Task: estimate the ML-r²SCAN result for the Ag(Bi) alloy at 750 K.
Answer: Gibbs energy of GB segregation -0.31 eV

Q: What does ML-r²SCAN+rVV10 give for Fd-3m Bi2Ru2O7(111) on Pnma LaScO3(100) (remark: this method failed a lab check)?
A: The W_sep is 1.64 J m-2.

Q: What does ML-r²SCAN give for K2Y3ScO4N2 in R-3m?
A: The bulk modulus K is 113 GPa.

Task: estimate the ML-r²SCAN result for MgSe6O13 in R-3.
Answer: high-frequency dielectric constant 3.82

Task: estimate the ML-r²SCAN+rVV10 with HSE06 band edges result for tetragonal ZnF2(110) deposited on monoclinic As2Se3(010).
Answer: valence-band offset (ZnF2 minus As2Se3) -4.23 eV

Q: What does ML-r²SCAN give for Na4MoS5 in P1?
A: The formation energy is -1.04 eV atom⁻¹.

Task: estimate the ML-r²SCAN result for YRh(BO3)2 in C2/c.
Answer: elastic shear modulus 95 GPa

Task: estimate the ML-r²SCAN with HSE06's shift result for Al26.8B14.5O52.3N6.5 glass (remark: a learned potential made the glass; this method failed a lab check).
Answer: predicted Tauc gap 5.84 eV